Output of a DFT surrogate for materials that may not exist (not first-principles results):

Formula; Symmetry; Functional; Result
ZnNi3Ge5; Cmce; ML-r²SCAN, from the Fermi surface; mean plasma energy ħω_p 4.49 eV
Sc₃CuAl₂; P4/mmm, No. 123; ML-DFT-r2SCAN; plasma energy 3.42 eV
Ni₃Sn; Pm3̄m, No. 221; ML-DFT-r2SCAN; plasma energy 1.89 eV
Y2Co2Si2C; C2/m; ML-DFT-r2SCAN; plasma energy 3.02 eV